compound & theory & density [g/cm3] \\
\hline
amorphous silicon lanthanum tantalum oxynitride (Si0.63La0.25Ta0.12O1.606N0.219) & an ML model of a learned potential & 4.17 \\
amorphous LaAlYOx (La:Al:Y = 60:35:5) & an ML model of a learned potential & 5.17 \\
amorphous Se0.65Te0.24Ge0.11 & an ML model of a learned potential & 4.53 \\
amorphous Te0.56Ge0.26As0.18 & an ML model of a learned potential & 5.23 \\
amorphous Si0.73Y0.14Ti0.13Ox & an ML model of a learned potential & 2.68 \\
amorphous tantalum-selenium (20 at.% Ta and 80 at.% Se) & an ML model of a learned potential & 4.85 \\
amorphous Ge27As26Se21Te26 & an ML model of a learned potential & 4.81 \\
amorphous Se0.43As0.34S0.18Ge0.05 & an ML model of a learned potential & 3.83 \\
amorphous Te0.84Ga0.11As0.05 & an ML model of a learned potential & 5.60 \\
amorphous Si73Al22Sr5 oxynitride with 16% N & an ML model of a learned potential & 2.59 \\
amorphous S0.35Te0.3Ge0.23Sb0.12 & an ML model of a learned potential & 4.31 \\
amorphous silicon aluminum oxynitride (Si0.56Al0.44O1.295N0.324) & an ML model of a learned potential & 2.66 \\